ML estimates for known or invented materials (not simulated directly):

ML-r2SCAN meta-GGA run on CsGdMo2O8 (P2/c) finished: minimum lattice thermal conductivity = 0.602 W/(m K)
ML-r²SCAN+rVV10 run on GaGeSe (Pm) finished: minimum lattice thermal conductivity = 0.522 W/(m K)
ML-r2SCAN meta-GGA run on MgHfTe6 (P4/mmm) (remark: probably metallic, and in good metals electrons carry most of the heat) finished: minimum lattice thermal conductivity = 0.374 W/(m K)
ML-r2SCAN meta-GGA run on RhSn4 (P3_121) (remark: probably metallic, and in good metals electrons carry most of the heat) finished: minimum lattice thermal conductivity = 0.575 W/(m K)
ML-r2SCAN meta-GGA run on WMn2Ni9 (P4/mmm) (remark: probably metallic, and in good metals electrons carry most of the heat) finished: minimum lattice thermal conductivity = 1.35 W/(m K)
ML-r2SCAN meta-GGA run on Ba4As2Pd3Rh3 (R-3m) (remark: probably metallic, and in good metals electrons carry most of the heat) finished: minimum lattice thermal conductivity = 0.479 W/(m K)
ML-r2SCAN meta-GGA run on Ta7Al8CrGe8 (Imm2) (remark: probably metallic, and in good metals electrons carry most of the heat) finished: minimum lattice thermal conductivity = 1.05 W/(m K)
ML-r2SCAN meta-GGA run on Au5GeSb4 (I4/mmm) (remark: probably metallic, and in good metals electrons carry most of the heat) finished: minimum lattice thermal conductivity = 0.408 W/(m K)
ML-r2SCAN meta-GGA run on Sc2LaP2 (P4/mbm) (remark: probably metallic, and in good metals electrons carry most of the heat) finished: minimum lattice thermal conductivity = 0.92 W/(m K)
ML-r2SCAN meta-GGA run on Sm2Mn3Ir9P7 (P-6) (remark: probably metallic, and in good metals electrons carry most of the heat) finished: minimum lattice thermal conductivity = 0.93 W/(m K)
ML-r2SCAN meta-GGA run on Y2ScAl4Ge3 (I4mm) (remark: probably metallic, and in good metals electrons carry most of the heat) finished: minimum lattice thermal conductivity = 0.89 W/(m K)
ML-r2SCAN meta-GGA run on BaAcLa4Al (Imma) (remark: probably metallic, and in good metals electrons carry most of the heat) finished: minimum lattice thermal conductivity = 0.278 W/(m K)
ML-r2SCAN meta-GGA run on Nb3Tc2Pd5 (Pnma) (remark: probably metallic, and in good metals electrons carry most of the heat) finished: minimum lattice thermal conductivity = 1.02 W/(m K)
ML-r2SCAN meta-GGA run on Ca2AgZn (P4/mmm) (remark: probably metallic, and in good metals electrons carry most of the heat) finished: minimum lattice thermal conductivity = 0.530 W/(m K)
ML-r2SCAN meta-GGA run on NaCa3IrO6 (R3c) finished: minimum lattice thermal conductivity = 1.28 W/(m K)
ML-r2SCAN meta-GGA run on AgMg2Te2 (C2/m) finished: minimum lattice thermal conductivity = 0.376 W/(m K)
ML-r²SCAN+rVV10 run on CdHg8As23PdPb (C2) (remark: probably metallic, and in good metals electrons carry most of the heat) finished: minimum lattice thermal conductivity = 0.377 W/(m K)
ML-r²SCAN+rVV10 run on Sr3GeS4 (Pmm2) finished: minimum lattice thermal conductivity = 0.676 W/(m K)
ML-r2SCAN meta-GGA run on Y3Mg9Cr2Ga2Rh3 (P2_1/m) (remark: probably metallic, and in good metals electrons carry most of the heat) finished: minimum lattice thermal conductivity = 0.776 W/(m K)
ML-r2SCAN meta-GGA run on Sr2PdBiN (P2_1/m) (remark: probably metallic, and in good metals electrons carry most of the heat) finished: minimum lattice thermal conductivity = 0.456 W/(m K)
ML-r2SCAN meta-GGA run on V2Zn2Ni2BiPd (Pm) (remark: probably metallic, and in good metals electrons carry most of the heat) finished: minimum lattice thermal conductivity = 0.769 W/(m K)
ML-r²SCAN+rVV10 run on C8H8Br2CdN2S2 (P-1) finished: minimum lattice thermal conductivity = 0.598 W/(m K)
ML-r2SCAN meta-GGA run on Mg4Ag3Sn (R-3m) (remark: probably metallic, and in good metals electrons carry most of the heat) finished: minimum lattice thermal conductivity = 0.591 W/(m K)
ML-r2SCAN meta-GGA run on Hf8Zn4TeSe3 (P6_3/mmc) (remark: probably metallic, and in good metals electrons carry most of the heat) finished: minimum lattice thermal conductivity = 0.656 W/(m K)